Estimates for ideal, clean interfaces

Ce(001)/MoO2(100) (tugarinovite type) stack; ML-r2SCAN+rVV10 (remark: this method has passed no lab check, and failed one on pairs that react); ideal work of separation 3 J m⁻²
Bi2O2Se(103) on a Bi2O2Te(103) substrate; ML-r2SCAN+rVV10; ideal work of separation 1.2 J m⁻²
WS2(0001) on a WO3(001) substrate; ML-r2SCAN+rVV10; ideal work of separation 0.2 J m⁻²
NbIr(100) on a MgF2(100) substrate; ML-r2SCAN+rVV10 (remark: this method failed a lab check: work of separation); ideal work of separation 0.8 J m⁻²